# A fitted model's guesses for known or invented materials

When tetragonal ScPO$_{4}$(100)/tetragonal SmSF(001) is calculated with ML-r²SCAN+rVV10 (remark: this method failed a lab check), the W$_{sep}$ is 0.80 J m-2. When fcc Au(110)/cubic ZrMo$_{2}$(100) is calculated with ML-r²SCAN+rVV10 (remark: this method failed a lab check), the W$_{sep}$ is 4.17 J m-2. We ran ML-r²SCAN+rVV10 on cubic V$_{3}$Si(100)/hexagonal Si$_{3}$N$_{4}$(10$\bar{1}$0) (remark: this method failed a lab check) and found that its W$_{sep}$ is 3.52 J m-2. When I4/mmm In(001) on P-31m CdAs2O6(10-10) is calculated with ML-r²SCAN+rVV10 (remark: this method failed a lab check), the W$_{sep}$ is 1.24 J m-2. We ran ML-r²SCAN+rVV10 on cuprite Cu$_{2}$O(111)/rhombohedral RhF$_{3}$(01$\bar{1}$2) (remark: this method failed a lab check) and found that its W$_{sep}$ is 1.72 J m-2. When β-Ta$_{2}$N(0001)/cubic LaAlO$_{3}$(110) is calculated with ML-r²SCAN+rVV10 (remark: this method failed a lab check), the W$_{sep}$ is 2.39 J m-2. When orthorhombic Ta$_{5}$B$_{6}$(010)/L12 Ni$_{3}$Si(100), lattice match 4 is calculated with ML-r²SCAN+rVV10 (remark: this method failed a lab check), the W$_{sep}$ is 5.91 J m-2. When trigonal Ag$_{2}$BaS$_{2}$(0001)/rhombohedral Ni$_{3}$C(01$\bar{1}$2) is calculated with ML-r²SCAN+rVV10 (remark: this method failed a lab check), the W$_{sep}$ is 2.28 J m-2. When tetragonal Cu$_{2}$CdGeSe$_{4}$(103)/cubic HfO$_{2}$(110) is calculated with ML-r²SCAN+rVV10 (remark: this method failed a lab check), the W$_{sep}$ is 0.93 J m-2. We ran ML-r²SCAN+rVV10 on F-43m ZnSe(110) on Pbca PdSe2(001) (remark: this method failed a lab check) and found that its W$_{sep}$ is 0.28 J m-2. We ran ML-r²SCAN+rVV10 on tetragonal Ag$_{2}$BaGeS$_{4}$(001)/tetragonal CuGaSe$_{2}$(101) (remark: this method failed a lab check) and found that its W$_{sep}$ is 0.52 J m-2. We ran ML-r²SCAN+rVV10 on cubic NaBr(110)/tetragonal Ni$_{2}$B(101) (remark: this method failed a lab check) and found that its W$_{sep}$ is 0.88 J m-2. We ran ML-r²SCAN+rVV10 on orthorhombic Sb$_{2}$Se$_{3}$(101)/hexagonal PdTe(10$\bar{1}$0) (remark: this method failed a lab check) and found that its W$_{sep}$ is 0.39 J m-2. We ran ML-r²SCAN+rVV10 on P21/c BaO2H2(10-1) on Pnma BaCu2Se2(001) (remark: this method failed a lab check) and found that its W$_{sep}$ is 1.00 J m-2. When Fd-3m YNi2(100) on Pm-3m CsPbF3(100) is calculated with ML-r²SCAN+rVV10 (remark: this method failed a lab check), the W$_{sep}$ is 1.86 J m-2. We ran ML-r²SCAN+rVV10 on hexagonal PdTe(10$\bar{1}$0)/cubic Si(100) (remark: this method failed a lab check) and found that its W$_{sep}$ is 1.82 J m-2.